Machine-learned estimates follow: all values approximate what the named method would give, and none is a calculation or measurement. Some random noise has been added.

The estimated r2SCAN prediction for the interfacial segregation energy (energy at the preferred interface site, taking the semiconductor interior as zero) of an extra Ti atom between lattice sites at the interface of PdGe on Si(001) (remark: an idealized interface) is -1.83 eV.
Based on estimated r2SCAN, the dopant segregation energy (best interface site relative to the semiconductor interior, negative if the interface is preferred) for N on a host lattice site placed at the amorphous La2O3-on-Ge(001) interface (remark: an idealized interface; a learned potential made the glass) is estimated at about -1.4 eV.
As for an extra Ag atom between lattice sites at the interface that Si(001) forms with amorphous AlO1.29N0.14 (remark: an idealized interface; a learned potential made the glass), the segregation energy (energy change on moving the dopant from inside the semiconductor to its most stable interface site) with estimated r2SCAN comes out at -1.3 eV.
We report the estimated r2SCAN interface segregation energy (referenced to the dopant inside the semiconductor, negative if the best interface site attracts it) for B at a site normally held by Ge at the plane of contact between NbGe2 (CrSi2 type) and Ge(110) (remark: an idealized interface) as about 0.0 eV.
System: the Mo interstitial at the ZrGe2/Ge(001) interface (remark: an idealized interface); functional: estimated r2SCAN; dopant segregation energy: -2.7 eV.
Next is Ag at an interstitial site at the interface that Ge(110) forms with HfGe (remark: an idealized interface), where estimated r2SCAN puts the energy of segregation (dopant at the optimal interface site minus dopant in the semiconductor) at about -1.6 eV.
The estimated r2SCAN functional places the interfacial segregation energy for a substitutional N atom at the Ni2Ga3/Ge(001) interface (remark: an idealized interface) at -1.65 eV.
Question: For substitutional Bi on the Si site at the buried interface of PtZn (relaxed from COD 1522602)-covered Si(001) (remark: an idealized interface), what is the best-site segregation energy in estimated r2SCAN? Answer: -1.0 eV.
The best-site segregation energy (interface minus semiconductor interior) for Ni5Ga3 on Si(111) with an interstitial Fe atom at the interface (remark: an idealized interface), according to estimated r2SCAN, is about -1.6 eV.
The estimated r2SCAN data give the segregation energy (energy change on moving the dopant from inside the semiconductor to its most stable interface site) for the Ta interstitial at the boundary between Si(001) and a film of BaGe6 (remark: an idealized interface) as about -1.3 eV.
Property: segregation energy (energy change on moving the dopant from inside the semiconductor to its most stable interface site); system: the Al interstitial placed at the Ir2Si-on-SiGe(110) interface (remark: an idealized interface); estimated r2SCAN value: -3.18 eV.
For the minimum segregation energy (interface minus semiconductor interior, at the most favourable site) of the S-on-Si substitution at the junction of amorphous Al2O3 and Si(001) (remark: an idealized interface; a learned potential made the glass), estimated r2SCAN yields -2.4 eV.
Method: estimated r2SCAN; property: segregation energy (minimum dopant energy over interface sites minus its energy within the semiconductor); structure: B on the Si sublattice sitting between the Pd film and the SiGe(110) surface (remark: an idealized interface); value: about -0.31 eV.
For a single Ni interstitial in the interfacial region of Re/Si(111) (remark: an idealized interface), we find the estimated r2SCAN segregation energy (minimum dopant energy over interface sites minus its energy within the semiconductor) to be -2.22 eV.
With estimated r2SCAN, the energy of segregation (dopant at the optimal interface site minus dopant in the semiconductor) for amorphous Ti0.8Zr0.2O2 on Ge(001) with an interstitial Ru atom at the interface (remark: an idealized interface; a learned potential made the glass) is 0.3 eV.
